# Estimates from a network trained on simulations for known or invented materials

With ML-r2SCAN+rVV10, we obtain for Zn2Al2Se5 (C2, #5) a hydrostatic bulk modulus of 47 GPa.

Calculations on Ca5SnTe6 (C2/m, #12) with ML-r2SCAN+rVV10 yield a hydrostatic bulk modulus of 43 GPa.

Calculations on IrSe2Cl (Cc, #9) with ML-r²SCAN yield a hydrostatic bulk modulus of 54 GPa.

With ML-r²SCAN, we obtain for Cr2CoGe (F-43m, #216) a hydrostatic bulk modulus of 141 GPa.

Calculations on Zr5H5NO3SZn (P21/c, #14) with ML-r2SCAN+rVV10 yield a hydrostatic bulk modulus of 119 GPa.

With ML-r²SCAN, we obtain for Ti2Co3Mg (P-3m1, #164) a hydrostatic bulk modulus of 132 GPa.

Calculations on Y5ScAl4 (P4/mmm, #123) with ML-r²SCAN yield a hydrostatic bulk modulus of 61 GPa.

Calculations on VN (I41md) with ML-r²SCAN yield a hydrostatic bulk modulus of 310 GPa.

With ML-r2SCAN+U+rVV10, we obtain for NH4Nb(HAsO3)2 (Cmc21, #36) a hydrostatic bulk modulus of 30 GPa.

Calculations on La2WSe4 (Cmce, #64) with ML-r²SCAN yield a hydrostatic bulk modulus of 69 GPa.

With ML-r²SCAN, we obtain for Bi15Sc16RhO48 (R3, #146) a hydrostatic bulk modulus of 102 GPa.

With ML-r2SCAN+rVV10, we obtain for La3GeTe2 (C2/c, #15) a hydrostatic bulk modulus of 58 GPa.

With ML-r²SCAN, we obtain for Ba12Si3Bi2As (P1, #1) a hydrostatic bulk modulus of 20 GPa.

With ML-r²SCAN, we obtain for La6RuGa2 (P-62m, #189) a hydrostatic bulk modulus of 42 GPa.

With ML-r2SCAN+rVV10, we obtain for Ba3SiO (Imma, #74) a hydrostatic bulk modulus of 44 GPa.

With ML-r²SCAN, we obtain for ScMg4TiSi4 (Imma, #74) a hydrostatic bulk modulus of 79 GPa.

Calculations on CaAc2Y2CuSe8 (P21/m) with ML-r²SCAN yield a hydrostatic bulk modulus of 55 GPa.

Calculations on NbNi4V (P6322, #182) with ML-r²SCAN yield a hydrostatic bulk modulus of 226 GPa.

Calculations on Cd4SiS6 (Cc, #9) with ML-r²SCAN yield a hydrostatic bulk modulus of 41 GPa.

Calculations on La3Ag2Zn3 (Cmcm, #63) with ML-r²SCAN yield a hydrostatic bulk modulus of 53 GPa.

With ML-r²SCAN, we obtain for ScCaSC (P63mc) a hydrostatic bulk modulus of 86 GPa.

With ML-r²SCAN, we obtain for Nb3CAl2 (P4/mmm, #123) a hydrostatic bulk modulus of 184 GPa.

With ML-r2SCAN+U, we obtain for RbMn(HPO3)2 (Cmc21, #36) a hydrostatic bulk modulus of 34 GPa.

With ML-r²SCAN, we obtain for CaYPd5Sn2 (P4/mmm, #123) a hydrostatic bulk modulus of 98 GPa.